{"compound": "amorphous Si44Al37B12Sr7 oxide", "method": "ML-r2SCAN with HSE06's shift", "remark": "a learned potential made the glass; this method failed a lab check", "estimated Tauc band gap [eV]": 6.61}
{"compound": "amorphous Ge46Si15Te39", "method": "ML-r2SCAN with HSE06's shift", "remark": "a learned potential made the glass; this method failed a lab check", "estimated Tauc band gap [eV]": 0.53}
{"compound": "amorphous As₈Se₆₇Zn₂₅", "method": "ML-r2SCAN with HSE06's shift", "remark": "a learned potential made the glass; this method failed a lab check", "estimated Tauc band gap [eV]": 1.57}
{"compound": "amorphous Hf63Ge23Bi14 oxide", "method": "ML-r2SCAN with HSE06's shift", "remark": "a learned potential made the glass; this method failed a lab check", "estimated Tauc band gap [eV]": 4.57}
{"compound": "amorphous Zr82Mo12Si6 oxide", "method": "ML-r2SCAN with HSE06's shift", "remark": "a learned potential made the glass; this method failed a lab check", "estimated Tauc band gap [eV]": 4.12}
{"compound": "amorphous La₀.₄₁Zr₀.₃₃Hf₀.₂₆O₁.₇₉₅", "method": "ML-r2SCAN with HSE06's shift", "remark": "a learned potential made the glass; this method failed a lab check", "estimated Tauc band gap [eV]": 5.28}
{"compound": "amorphous Ge₅₁Se₂₂Te₂₇", "method": "ML-r2SCAN with HSE06's shift", "remark": "a learned potential made the glass; this method failed a lab check", "estimated Tauc band gap [eV]": 0.49}
{"compound": "amorphous Ge₀.₁Se₀.₉", "method": "ML-r2SCAN with HSE06's shift", "remark": "a learned potential made the glass; this method failed a lab check", "estimated Tauc band gap [eV]": 1.58}
{"compound": "amorphous Zr₀.₇₂Mg₀.₁₉Ge₀.₀₉O₁.₈₁", "method": "ML-r2SCAN with HSE06's shift", "remark": "a learned potential made the glass; this method failed a lab check", "estimated Tauc band gap [eV]": 5.21}
{"compound": "amorphous B35La35N30 oxynitride with 36% N", "method": "ML-r2SCAN with HSE06's shift", "remark": "a learned potential made the glass; this method failed a lab check", "estimated Tauc band gap [eV]": 3.74}
{"compound": "amorphous Si73Ba27 oxynitride with 14% N", "method": "ML-r2SCAN with HSE06's shift", "remark": "a learned potential made the glass; this method failed a lab check", "estimated Tauc band gap [eV]": 5.50}
{"compound": "amorphous AlOxNy (N/(N+O) = 0.28)", "method": "ML-r2SCAN with HSE06's shift", "remark": "a learned potential made the glass; this method failed a lab check", "estimated Tauc band gap [eV]": 4.54}
{"compound": "amorphous Si₀.₅Al₀.₃₉B₀.₁₁OxNy (N/(N+O) = 0.41)", "method": "ML-r2SCAN with HSE06's shift", "remark": "a learned potential made the glass; this method failed a lab check", "estimated Tauc band gap [eV]": 5.25}
{"compound": "amorphous Sc₀.₅₂Zr₀.₂₃P₀.₁₅Ti₀.₁O₁.₈₁₅", "method": "ML-r2SCAN with HSE06's shift", "remark": "a learned potential made the glass; this method failed a lab check", "estimated Tauc band gap [eV]": 4.64}
{"compound": "amorphous In₂₀Se₃₁Sr₄₉", "method": "ML-r2SCAN with HSE06's shift", "remark": "a learned potential made the glass; this method failed a lab check", "estimated Tauc band gap [eV]": 1.74}
{"compound": "amorphous Al₀.₄₉Si₀.₄₄Y₀.₀₇OxNy (N/(N+O) = 0.5)", "method": "ML-r2SCAN with HSE06's shift", "remark": "a learned potential made the glass; this method failed a lab check", "estimated Tauc band gap [eV]": 4.79}
{"compound": "amorphous Al₀.₅₄Ba₀.₁₉Si₀.₁₉La₀.₀₈OxNy (N/(N+O) = 0.22)", "method": "ML-r2SCAN with HSE06's shift", "remark": "a learned potential made the glass; this method failed a lab check", "estimated Tauc band gap [eV]": 4.68}
{"compound": "amorphous Bi₀.₅₅Si₀.₃₅Pb₀.₁O₁.₆₂₅", "method": "ML-r2SCAN with HSE06's shift", "remark": "a learned potential made the glass; this method failed a lab check", "estimated Tauc band gap [eV]": 3.75}
{"compound": "amorphous As₇Ge₃₅Si₅₈", "method": "ML-r2SCAN with HSE06's shift", "remark": "a learned potential made the glass; this method failed a lab check", "estimated Tauc band gap [eV]": 1.07}
{"compound": "amorphous Ta₀.₄₆Ti₀.₃₇Si₀.₁₇O₂.₂₃", "method": "ML-r2SCAN with HSE06's shift", "remark": "a learned potential made the glass; this method failed a lab check", "estimated Tauc band gap [eV]": 4.37}
{"compound": "amorphous Si67Al17B16 oxynitride with 45% N", "method": "ML-r2SCAN with HSE06's shift", "remark": "a learned potential made the glass; this method failed a lab check", "estimated Tauc band gap [eV]": 5.24}
{"compound": "amorphous Lu₀.₄₉Hf₀.₄₃Si₀.₀₈OxNy (N/(N+O) = 0.5)", "method": "ML-r2SCAN with HSE06's shift", "remark": "a learned potential made the glass; this method failed a lab check", "estimated Tauc band gap [eV]": 3.37}
{"compound": "amorphous Sb30Mg20Se39Te11", "method": "ML-r2SCAN with HSE06's shift", "remark": "a learned potential made the glass; this method failed a lab check", "estimated Tauc band gap [eV]": 1.36}
{"compound": "amorphous Zr₀.₇₂La₀.₂₈OxNy (N/(N+O) = 0.2)", "method": "ML-r2SCAN with HSE06's shift", "remark": "a learned potential made the glass; this method failed a lab check", "estimated Tauc band gap [eV]": 3.62}
{"compound": "amorphous Ge25Te28Se44S3", "method": "ML-r2SCAN with HSE06's shift", "remark": "a learned potential made the glass; this method failed a lab check", "estimated Tauc band gap [eV]": 1.14}
{"compound": "amorphous Y₀.₇₇Ge₀.₁₉B₀.₀₄OxNy (N/(N+O) = 0.35)", "method": "ML-r2SCAN with HSE06's shift", "remark": "a learned potential made the glass; this method failed a lab check", "estimated Tauc band gap [eV]": 3.53}
{"compound": "amorphous As33Ge23Ca44", "method": "ML-r2SCAN with HSE06's shift", "remark": "a learned potential made the glass; this method failed a lab check", "estimated Tauc band gap [eV]": 1.76}
{"compound": "amorphous Ga₁₀Ge₂₄Sb₃₃Te₃₃", "method": "ML-r2SCAN with HSE06's shift", "remark": "a learned potential made the glass; this method failed a lab check", "estimated Tauc band gap [eV]": 0.35}
{"compound": "amorphous Ge₁₄P₁₂S₁₆Se₅₈", "method": "ML-r2SCAN with HSE06's shift", "remark": "a learned potential made the glass; this method failed a lab check", "estimated Tauc band gap [eV]": 1.81}
{"compound": "amorphous Ge₀.₄₅Zr₀.₃₆Hf₀.₁₉O₂", "method": "ML-r2SCAN with HSE06's shift", "remark": "a learned potential made the glass; this method failed a lab check", "estimated Tauc band gap [eV]": 5.18}
{"compound": "amorphous Zr49Y20Ba16La15 oxide", "method": "ML-r2SCAN with HSE06's shift", "remark": "a learned potential made the glass; this method failed a lab check", "estimated Tauc band gap [eV]": 5.23}
{"compound": "amorphous Ge₀.₇₈Sr₀.₂₂OxNy (N/(N+O) = 0.33)", "method": "ML-r2SCAN with HSE06's shift", "remark": "a learned potential made the glass; this method failed a lab check", "estimated Tauc band gap [eV]": 3.61}